A fitted model's guesses for materials that may not exist (not first-principles results)

crystal, space group, theory, estimated E_g [eV]
tetragonal Ti₂TcO₆, "P4₂/mnm, no. 136", ML-HSE06, 2.3
Cu3GeSeS3, Cm, ML-HSE06, 0.0
Ti13Ni16AgO41, P1, ML-HSE06, 1.5
Ga3S7, Cm, ML-HSE06, 2.5